Rough figures, taken from calculations and perturbed at random

{"formula": "HfO2", "sg": "P21/c", "case": "interstitial Ar diffusion, monoclinic, charge 0", "xc": "approximate r2SCAN", "diffusion barrier (within the (1 0 0) plane) [eV]": 2.8}
{"formula": "α-Al2O3", "case": "-1 state of Au_int", "xc": "approximate r2SCAN", "remark": "In r2SCAN a form with the displaced host atom further from the guest, or the host further rearranged, lies up to 0.1 eV below the lowest compact form", "activation energy for migration (in all three dimensions) [eV]": 1.54}